{"compound": "ScSbAuGa", "space_group": "#216", "method": "ML-DFT (r2SCAN)", "volume-normalized absorption cross section of a small nanosphere in water (700–1350 nm) [μm²/μm³]": 3.54}
{"compound": "V3Nb4Mo", "space_group": "#123", "method": "ML-DFT (r2SCAN)", "bulk modulus B [GPa]": 170}
{"compound": "LiAl7Ge3TeSe4", "space_group": "Cc", "method": "ML-r2SCAN+rVV10 shifted to the HSE06 gap", "refractive index extrapolated to infinite wavelength": 2.82}
{"compound": "Sr2BiAlN4", "space_group": "#121", "method": "ML-DFT (r2SCAN)", "hydrostatic piezoelectric strain coefficient (magnitude) [pC/N]": 0.20}